{"compound": "BaSO4", "space_group": "Cmcm", "method": "ML-HSE06 hybrid DFT", "RI": 1.569}
{"compound": "CH6S8O5", "space_group": "Ccc2", "method": "ML-r2SCAN + SOC", "r²SCAN bandgap including SOC [eV]": 3.07}
{"compound": "C7H16N6O3", "space_group": "P-1", "method": "ML-r2SCAN meta-GGA", "magnetization M [μB/atom]": 0.001}
{"compound": "Sr3PtIn3Ge2", "space_group": "P-62m", "method": "ML-r2SCAN meta-GGA", "reflectance at 450 nm [%]": 50.9}